Machine-learning estimates, not calculations

surrogate HSE06 predicts that a pair made of carbon-site germanium and silicon on the carbon site (Ge_C–Si_C) in 4H-carborundum (remark: shallow levels aren't counted) has an ε(+/0) − Ev of 0.83 eV.

ML-r²SCAN gives N_i diffusion in zinc-blende boron monoarsenide [F-43m] (3- charge state) a migration barrier of 1.94 eV.

ML-estimated HSE06 gives a pair made of zinc-site arsenic and oxygen-site nitrogen (As_Zn–N_O) in indium gallium zinc oxide (InGaZnO4) [P2/m] (an ordered alloy) (remark: shallow levels aren't counted) an ε(7+/2+) − Ev of 0.33 eV.

surrogate HSE06 predicts that a pair made of zirconium-site tin and beryllium at an interstitial site (Sn_Zr–Be_i) in zirconium(IV) silicate (ZrSiO4) [I4_1/amd] has a pair binding energy for neutral defects (isolated defects minus complex) of 2.3 eV.